{"formula": "K₂UO₄", "sg": "#139", "case": "Kᵢ migration, ion charge: 1, path: the easiest", "xc": "ML-r2SCAN on a learned potential's paths", "activation energy for migration [eV]": 0.30}
{"formula": "Dy2O3", "sg": "Ia-3", "case": "Dy migration by the vacancy mechanism, charge: 3, path: the easiest", "xc": "ML-r2SCAN on a learned potential's paths", "activation energy for migration [eV]": 2.55}
{"formula": "Mg2CdGa4Se13", "sg": "P-1", "case": "Se migration by the interstitial mechanism, path: the easiest", "xc": "ML-r2SCAN+rVV10 on a learned potential's paths", "activation energy for migration [eV]": 0.54}
{"formula": "Cr₂GeS₄", "sg": "#227", "case": "v_Cr migration, ion charge: 2, path: the easiest", "xc": "ML-r2SCAN on a learned potential's paths", "activation energy for migration [eV]": 1.24}
{"formula": "SiO₂", "sg": "#61", "case": "v_O migration, ion charge: -2, path: the easiest", "xc": "ML-r2SCAN on a learned potential's paths", "activation energy for migration [eV]": 1.22}
{"formula": "ZnMnGa₄Se₈", "sg": "#5", "case": "v_Ga migration, ion charge: 2, path: the easiest", "xc": "ML-r2SCAN on a learned potential's paths", "activation energy for migration [eV]": 1.25}
{"formula": "Ba₄Th₃O₁₀", "sg": "#61", "case": "v_O migration, ion charge: -2, path: the easiest", "xc": "ML-r2SCAN on a learned potential's paths", "activation energy for migration [eV]": 0.53}
{"formula": "ordered In₀.₅Al₀.₅P", "sg": "#156", "case": "v_In migration, ion charge: 2, path: the easiest", "xc": "ML-r2SCAN on a learned potential's paths", "activation energy for migration [eV]": 1.46}